Surrogate-model predictions

We ran ML-r²SCAN+rVV10 on YB2 (10-11) [P6/mmm] covered by Hf3Al3C5 (0001) [P6_3/mmc] and found that its interface separation energy is 2.39 J/m2.

We ran ML-r²SCAN+rVV10 on CuAl2 (211) [I4/mcm] covered by ZrSi2 (001) [Cmcm] and found that its interface separation energy is 2.32 J/m2.

We ran ML-r²SCAN+rVV10 on Pt (111) [Fm-3m] covered by Cu (110) [Fm-3m] and found that its interface separation energy is 4.03 J/m2.

When B6P (0001) [R-3m] covered by Mo2GaC (0001) [P6_3/mmc] is calculated with ML-r²SCAN+rVV10 (remark: this method failed a lab check: work of separation), the interface separation energy is 4.91 J/m2.

When TiPtGe (100) [F-43m] covered by PdHg (101) [P4/mmm] is calculated with ML-r²SCAN+rVV10 (remark: this method failed a lab check: work of separation), the interface separation energy is 2.45 J/m2.

When Na2Se (110) [Fm-3m] covered by CuAlTe2 (110) [I-42d] is calculated with ML-r²SCAN+rVV10, the interface separation energy is 0.5 J/m2.

When BaSnF6 (01-12) [R-3] covered by Mo3Si (100) [Pm-3n] is calculated with ML-r²SCAN+rVV10 (remark: this method failed a lab check: work of separation), the interface separation energy is 0.74 J/m2.

We ran ML-r²SCAN+rVV10 on MgS (100) [Fm-3m] covered by PtSb (10-11) [P6_3/mmc] (remark: this method failed a lab check: work of separation) and found that its interface separation energy is 0.77 J/m2.

We ran ML-r²SCAN+rVV10 on NdMg2 (111) [Fd-3m] covered by Nb2AlC (0001) [P6_3/mmc] and found that its interface separation energy is 3.06 J/m2.

We ran ML-r²SCAN+rVV10 on PbCl2 (100) [Pnma] covered by CdTe (110) [F-43m] and found that its interface separation energy is 0.25 J/m2.

We ran ML-r²SCAN+rVV10 on P4/mmm PdHg(101) on R-3m PtCoO2(0001) and found that its interface separation energy is 3.87 J/m2.

We ran ML-r²SCAN+rVV10 on BaBiO3 (111) [C2/m] covered by Sc3InN (110) [Pm-3m] (remark: this method failed a lab check: work of separation) and found that its interface separation energy is 4.31 J/m2.

We ran ML-r²SCAN+rVV10 on Ca2Ta2O7 (110) [Fd-3m] covered by TbZn (110) [Pm-3m] (remark: this method failed a lab check: work of separation) and found that its interface separation energy is 1.68 J/m2.

We ran ML-r²SCAN+rVV10 on P4/mbm Nb3Si2(100) on Cmcm Fe3Al2Si4(010) and found that its interface separation energy is 4.15 J/m2.

When Co (100) [Fm-3m] covered by VP (10-10) [P6_3/mmc] is calculated with ML-r²SCAN+rVV10, the interface separation energy is 3.42 J/m2.

When HfO2 (001) [P4_2/nmc] covered by MgAg (110) [Pm-3m] is calculated with ML-r²SCAN+rVV10 (remark: this method failed a lab check: work of separation), the interface separation energy is 1.08 J/m2.

We ran ML-r²SCAN+rVV10 on Gd3BiO3 (20-1) [C2/m] covered by Ag (100) [Fm-3m] (remark: this method failed a lab check: work of separation) and found that its interface separation energy is 1.73 J/m2.

When Fm-3m YSe(100) on I-42d CuAlSe2(110) is calculated with ML-r²SCAN+rVV10 (remark: this method failed a lab check: work of separation), the interface separation energy is 0.84 J/m2.

When Mg2Ge (110) [Fm-3m] covered by ZnTe (110) [F-43m] is calculated with ML-r²SCAN+rVV10, the interface separation energy is 1.28 J/m2.

When GeSe (100) [Pnma] covered by Ru7B3 (10-10) [P6_3mc] is calculated with ML-r²SCAN+rVV10 (remark: this method failed a lab check: work of separation), the interface separation energy is 2.61 J/m2.

We ran ML-r²SCAN+rVV10 on I4/mmm Sr2TiO4(110) on P63mc CdBr2(0001) and found that its interface separation energy is 0.28 J/m2.

When Cmcm CaAg(111) on P4/mmm TiAlN2(001) [rock salt (100)] is calculated with ML-r²SCAN+rVV10, the interface separation energy is 1.19 J/m2.

We ran ML-r²SCAN+rVV10 on I4/mmm WSi2(110) on C2/m MnPS3(001) (remark: this method failed a lab check: work of separation) and found that its interface separation energy is 0.79 J/m2.

When P-62m Pt2Ge(10-10) on Fd-3m TiW(100) [bcc (100)] is calculated with ML-r²SCAN+rVV10, the interface separation energy is 5.01 J/m2.